Surrogate-model predictions

hexagonal Ti₂AlC(0001)/hexagonal MgB₂(0001) stack by ML-estimated r²SCAN+rVV10 → interface separation energy 8.3 J/m²
Cd(0001) bonded to Mo₂C(101) (ζ-Fe2N type) by ML-estimated r²SCAN+rVV10 (remark: this method has passed no lab check, and failed one on pairs that react) → work of interfacial separation per unit area 2.2 J/m²
face-centered cubic Ag(111)/tetragonal TiAl(001) stack by ML-estimated r²SCAN+rVV10 → interface separation energy 3 J/m²
tetragonal FePd(101)/α-V₃S(110) stack by ML-estimated r²SCAN+rVV10 → interface separation energy 3.2 J/m²
monoclinic CuAl(11-2)/hexagonal LiPd(10-10) stack by ML-estimated r²SCAN+rVV10 → interface separation energy 3.2 J/m²
rhombohedral Al₂O₃(11-23)/tetragonal BiOF(001) stack by ML-estimated r²SCAN+rVV10 → interface separation energy 1.1 J/m²
tetragonal BaHI(001)/cubic ScN(100) stack by ML-estimated r²SCAN+rVV10 → interface separation energy 0.3 J/m²
I-43d Sc4C3(100) on P42/mmc PtS(101) by ML-estimated r²SCAN+rVV10 → interface separation energy 2.8 J/m²
α-Co₂Si(001)/tetragonal NbP(103) stack by ML-estimated r²SCAN+rVV10 → interface separation energy 3.3 J/m²
rhombohedral As(0001)/hexagonal Ru(0001) stack by ML-estimated r²SCAN+rVV10 → interface separation energy 2.1 J/m²
CrB-type TaB(111)/D8m W₅Si₃(110) stack by ML-estimated r²SCAN+rVV10 → interface separation energy 4.7 J/m²
orthorhombic Ru₂Si(010)/bcc Cs(110) stack by ML-estimated r²SCAN+rVV10 → interface separation energy 1.2 J/m²
I-42d AgGaTe2(110) on R-3m RbSmS2(10-14) by ML-estimated r²SCAN+rVV10 → interface separation energy 0.5 J/m²
face-centered cubic Pb(100)/orthorhombic RuSb₂(010) stack by ML-estimated r²SCAN+rVV10 (remark: this method failed a lab check: work of separation) → interface separation energy 1.1 J/m²
Imma Zn2SnO4(101) [spinel (111)] on 6H SiC(0001)B by ML-estimated r²SCAN+rVV10 → interface separation energy 3.1 J/m²
hexagonal GaN(11-20)/rhombohedral BiAlO₃(11-20) stack by ML-estimated r²SCAN+rVV10 → interface separation energy 1.9 J/m²
CuAu(101) bonded to SnO(001) (litharge type) by ML-estimated r²SCAN+rVV10 (remark: this method failed a lab check: a work of adhesion's change between two substrates) → work of interfacial separation per unit area 1 J/m²
orthorhombic FeB(210)/tetragonal BaTiO₃(100) stack by ML-estimated r²SCAN+rVV10 (remark: this method failed a lab check: work of separation) → interface separation energy 1.7 J/m²
AlB2-type ThNi₂(10-11)/orthorhombic Sr₂PdO₃(001) stack by ML-estimated r²SCAN+rVV10 (remark: this method failed a lab check: work of separation) → interface separation energy 1.4 J/m²
P-6m2 WC(10-10) on Cmcm NiB(111) by ML-estimated r²SCAN+rVV10 → interface separation energy 3.4 J/m²
rhombohedral RbLuS₂(0001)/trigonal Pd₃P₂S₈(0001) stack by ML-estimated r²SCAN+rVV10 → interface separation energy 0.4 J/m²
L12-ordered CuAu₃(110)/cubic Ir(110) stack by ML-estimated r²SCAN+rVV10 → interface separation energy 4.4 J/m²
P4/mmm MnGa(001) on R-3m RbNdSe2(10-11) by ML-estimated r²SCAN+rVV10 (remark: this method failed a lab check: work of separation) → interface separation energy 1 J/m²
α-GaGeTe(0001)/tetragonal BaZrN₂(001) stack by ML-estimated r²SCAN+rVV10 → interface separation energy 0.4 J/m²